According to ML-r2SCAN+rVV10, monoclinic MgCu2Ni3F12 (C2) has an average electron effective mass of 17 m0.
According to ML-r2SCAN+rVV10, rhombohedral CdGaAgHgSe4 (R-3) has an average electron effective mass of 0.08 m0.
According to ML-r2SCAN+rVV10, Sb2Si3O9 (P63/m) has an average electron effective mass of 1.3 m0.
According to ML-r2SCAN+U+rVV10, monoclinic CsMnKCl4 (P21/m) has an average electron effective mass of 0.5 m0.
At the ML-r2SCAN+rVV10 level, triclinic C15H11ClO (P-1) shows an average electron effective mass of 6 m0.
According to ML-DFT-r2SCAN, Rb2ErAlSi4O12 (C2/c) has an average electron effective mass of 0.5 m0.
According to ML-r2SCAN, without spin-orbit coupling, over all directions, Ca7Be7GaSe15 (P21) has an average electron effective mass of 3 m0.
According to ML-r2SCAN+rVV10, monoclinic W3Se10 (C2) has an average electron effective mass of 1.0 m0.
At the ML-r2SCAN+U level, rhombohedral Mg3NiMnO6 (R-3c) shows an average electron effective mass of 5 m0.
At the ML-r2SCAN+rVV10 level, Ba3BeSe5 (C2221) shows an average electron effective mass of 0.8 m0.
According to ML-DFT-r2SCAN, monoclinic BaAu3GaS4 (C2/m) has an average electron effective mass of 0.4 m0.
At the ML-HSE06 with spin-orbit coupling where it matters level, monoclinic BaBe3Cd2I12 (P21) (carriers: both) shows an average electron effective mass of 0.7 m0.